These calculated values have been blurred a little, so none is exact

At the approximate r2SCAN level, aluminum migration by the vacancy mechanism in W (space group Im-3m) (bcc, on W's site, paired with a vacancy of W) shows a long-range migration barrier (in all three dimensions) of 2.15 eV.

At the approximate r2SCAN level, the Au_Ag–V_Ag complex in fcc Ag shows a hopping barrier for long-range diffusion (in all three dimensions) of 1 eV.

At the approximate HSE06 level, N on O's site next to N on O's site in hafnon (HfSiO4) shows a binding energy, neutral complex from neutral partners of 1.36 eV.

At the approximate HSE06 level, Be on Al's site next to Li on Al's site in wurtzite AlN (space group P63mc) shows a +1/0 thermodynamic level below the CBM of 5.49 eV.

At the approximate HSE06 level, Si on the Ge sublattice and interstitial Li on neighbouring sites in germanium shows a pair binding energy at total charge +1 of -0.24 eV.

At the approximate HSE06 level, a single W atom replacing Hf directly beside Sn occupying one Hf site in monoclinic HfO2 shows a binding energy (attraction positive) for Sn_Hf(0) + W_Hf(+2) → Sn_Hf–W_Hf(+2) of 0.43 eV.

According to approximate HSE06, the 1NN complex of B at a site normally held by Ga with a single C atom replacing Ga in wurtzite GaN (space group P63mc) has a binding energy (positive if they attract) (Fermi level at the valence band's top) of 1.09 eV.

At the approximate HSE06 level, N at an O site paired with a missing O atom in HfZrO4 (space group Pc) (an ordered alloy) (remark: the host may rearrange around N_O–v_O(+7); N_O–v_O(+7) may not be converged; N_O–v_O(+5) may not be converged; a level of N_O–v_O may be missing) shows a +7/+5 level below the conduction band minimum of 4.76 eV.

At the approximate HSE06 level, a vacancy on the Si site in 4H-SiC (remark: v_Si can rearrange into a lower defect) shows a position of the -2/-3 level above the VBM of 2.96 eV.

At the approximate r2SCAN level, the -3 state of vacancy-assisted In on La sites (with V_La) in hexagonal La2O3 shows a rate-limiting migration barrier (within the (0 0 1) plane) of 1.74 eV.

According to approximate HSE06, the B monovacancy in the first coordination shell of a single H interstitial in bulk hexagonal BN (remark: v_B can rearrange into a lower defect) has a fixed-charge binding energy for v_B(-1) + H_i(+1) → v_B–H_i(0) of 3.63 eV.

At the approximate HSE06 level, the interstitial W atom in charge state +2 in BeO (space group P63mc) (wurtzite, unpaired electrons: 2) shows a migration barrier (within the (0 0 1) plane) of 1.22 eV.

At the approximate HSE06 level, F on the O site next to interstitial F in InGaZnO4 (space group P2/m) (an ordered alloy) (remark: F_i can rearrange into a lower defect) shows a binding energy (attraction positive) for F_O(+1) + F_i(0) → F_O–F_i(+1) of 0.61 eV.

According to approximate HSE06, a nearest-neighbor pair of Zn substituting for Ga and substitutional S on the O sublattice in β-Ga2O3 has a defect-pair binding energy for S_O(0) + Zn_Ga(-1) → S_O–Zn_Ga(-1) of 0.18 eV.

At the approximate r2SCAN level, vacancy-mediated In diffusion in TiN (space group Fm-3m) (rock-salt, on Ti's site, paired with a vacancy of Ti) shows a rate-limiting migration barrier (in all three dimensions) of 3.59 eV.

At the approximate HSE06 level, the Cl_S-V_S complex in zinc-blende ZnS (space group F-43m) shows a thermodynamic charge transition level (+3/+1) from the valence band of 1.21 eV.

According to approximate HSE06, Al on Ge's site next to interstitial H in quartz-type GeO2 has an association energy for Al_Ge(0) + H_i(+1) → Al_Ge–H_i(+1) of 0.86 eV.

According to approximate HSE06, Be_int with charge +2 in bixbyite In2O3 has a diffusion barrier (in all three dimensions) of 1.92 eV.

According to approximate HSE06, the +2 state of the Ca interstitial in C (space group Fd-3m) (diamond-cubic, unpaired electrons: 2) (remark: In r2SCAN a form with the displaced host atom further from the guest, or the host further rearranged, lies up to 0.6 eV below the lowest compact form; If the spin changes on the way, to 0 unpaired electrons, the barrier in r2SCAN could be as low as 2.29 eV, or lower if opposite spins part; If the spin changes on the way, to 0 unpaired electrons, the barrier in HSE06 could be as low as 2.50 eV, or lower if opposite spins part) has a migration barrier (in all three dimensions) of 2.54 eV.

At the approximate HSE06 level, a single Be atom replacing Ga adjacent to Te at a site normally held by Sb in zinc-blende GaSb (space group F-43m) shows a binding energy with the Fermi level at mid-gap of 0.59 eV.

At the approximate HSE06 level, C on the Si site paired with a vacancy on the N site in beta-Si3N4 (remark: C_Si–v_N can rearrange into a lower defect) shows a ε(0/-1) above the valence band maximum of 3.58 eV.

At the approximate HSE06 level, the S-on-O substitution and Ge occupying one Si site on neighbouring sites in α-quartz SiO2 (space group P3221) (remark: Ge_Si–S_O(+3) may not be converged; the host may rearrange around Ge_Si–S_O(+3); S_O(+2) may not be converged; the host may rearrange around S_O(+2)) shows a complex binding energy for total charge +3 of 1.26 eV.

According to approximate r2SCAN, the -6 state of vacancy-assisted Sr on Zr sites (with V_Zr) in ZrO2 (monoclinic) (remark: The guest and the vacancy have formal charges of one sign, so they may repel, and be kept together only by the definition) has a migration barrier (along [0 1 0]) of 2.93 eV.

According to approximate HSE06, Cl interstitial with charge -1 in BAs (zinc-blende) has a rate-limiting migration barrier (in all three dimensions) of 1.84 eV.